Formula & Symmetry & Case & Theory & Remark & Transition level above valence band (+1/0) [eV] \\
\hline
Sr(NO3)2 & Pa-3 & interstitial H atom (H_i) & ML-r2SCAN with HSE06 band edges & further charges may be stable & 3.1 \\